# Values estimated by a neural network

[ML-DD-RSH-CAM] TiGeTe6O16 (space group #2), Ti_Te (remark: further charges may be stable): acceptor level (0/-1) above Ev = 3.44 eV
[ML-hybrid DFT (HSE06)] KP15 (space group #2), As_P (remark: further charges may be stable): acceptor level (0/-1) above Ev = 1.87 eV
[ML-DD-RSH-CAM] ZnGa2S4 (space group #82), V_S (remark: further charges may be stable): acceptor level (0/-1) above Ev = 3.34 eV
[ML-hybrid DFT (HSE06)] Mg2CdTe3 (space group Cc), Te vacancy (remark: further charges may be stable): acceptor level (0/-1) above Ev = 2.38 eV
[ML-hybrid DFT (HSE06)] Ga2SeS2 (space group #109), Se_Ga (remark: further charges may be stable): acceptor level (0/-1) above Ev = 1.26 eV
[ML-r2SCAN with HSE06 band edges] Mn2PdO6 (space group #12), W_Mn (remark: further charges may be stable): acceptor level (0/-1) above Ev = 2.60 eV
[ML-r2SCAN with HSE06 band edges] CeW2O8 (space group #198), W_Ce (remark: further charges may be stable): acceptor level (0/-1) above Ev = 3.68 eV
[ML-hybrid DFT (HSE06)] CaO2 (space group #15), H_i (remark: further charges may be stable): acceptor level (0/-1) above Ev = 1.39 eV
[ML-DD-RSH-CAM] AuGaSe2 (space group #122), V_Se (remark: further charges may be stable): acceptor level (0/-1) above Ev = 0.65 eV
[ML-hybrid DFT (HSE06)] GaAg3B2S6 (space group P3m1), Ga on S's site (remark: further charges may be stable): acceptor level (0/-1) above Ev = 1.55 eV
[ML-hybrid DFT (HSE06)] CaMg3HfN4 (space group I41/a), Mg on Ca's site (remark: further charges may be stable): acceptor level (0/-1) above Ev = 3.44 eV
[ML-hybrid DFT (HSE06)] ordered GaAs0.5P0.5 (space group #115), S_As (remark: further charges may be stable): acceptor level (0/-1) above Ev = 1.87 eV